Output of a DFT surrogate for known or invented materials (not first-principles results).

[ML-LDA] Cu3In (P63/mmc): predicted band gap = 0.00 eV
[ML-r2SCAN+rVV10 with HSE06 band edges] Rb₃S₈UY₃ (R3̄m, #166), U_Rb center (remark: further charges may be stable): (1+/0) level relative to the valence band maximum = 2.15 eV
[ML-r2SCAN] SrZn3FeAsO3 (Imm2): B0 = 89 GPa
[ML-r2SCAN] Re₈Ta (112) (I4/mmm, #139): surface formation energy = 3.34 J m⁻²